monoclinic potassium sodium iridium oxide (K3Na2IrO6) [C2/m, #12]
functional: ML-DFT (r2SCAN)
formation energy: -1.36 eV per atom